Estimated by a model fitted to DFT

{"formula": "film of cubic MgAg(100) on orthorhombic Ba3GeO(010)", "xc": "ML-r2SCAN+rVV10", "remark": "this method failed a lab check: work of separation", "work of separation [J/m²]": 0.94}
{"formula": "Pm-3m HoRh(111) on R-3m Ba3P2O8(0001)", "xc": "ML-r2SCAN+rVV10", "remark": "this method failed a lab check: work of separation", "work of separation [J/m²]": 0.89}
{"formula": "film of hexagonal NbN(10-10) on cubic RbH(110)", "xc": "ML-r2SCAN+rVV10", "remark": "this method failed a lab check: work of separation", "work of separation [J/m²]": 0.61}
{"formula": "film of monoclinic CaGa4O7(100) on tetragonal InPS4(100)", "xc": "ML-r2SCAN+rVV10", "work of separation [J/m²]": 0.94}
{"formula": "film of tetragonal Mo5Si3(110) on cubic TiRu(110)", "xc": "ML-r2SCAN+rVV10", "work of separation [J/m²]": 4.48}
{"formula": "I4/mmm La2BiO2(103) on C2/c GdNbO4(010)", "xc": "ML-r2SCAN+rVV10", "remark": "this method failed a lab check: work of separation", "work of separation [J/m²]": 0.96}
{"formula": "film of cubic Ti3AlC(100) on cubic Pt(100)", "xc": "ML-r2SCAN+rVV10", "work of separation [J/m²]": 5.41}
{"formula": "Pt(111)/Al-terminated V2AlC(0001)", "xc": "ML-r2SCAN+rVV10", "remark": "this method has passed no lab check, and failed one on pairs that react", "work of separation [J/m²]": 5.12}
{"formula": "film of cubic LaB6(111) on cubic Ag(110)", "xc": "ML-r2SCAN+rVV10", "work of separation [J/m²]": 1.41}
{"formula": "film of cubic TmAu(111) on cubic Co2MnSn(111)", "xc": "ML-r2SCAN+rVV10", "work of separation [J/m²]": 3.31}
{"formula": "film of cubic ScSe(100) on monoclinic HfSe3(001)", "xc": "ML-r2SCAN+rVV10", "remark": "this method failed a lab check: work of separation", "work of separation [J/m²]": 1.22}
{"formula": "film of cubic Al(100) on hexagonal K3Bi(10-10)", "xc": "ML-r2SCAN+rVV10", "remark": "this method failed a lab check: work of separation", "work of separation [J/m²]": 0.52}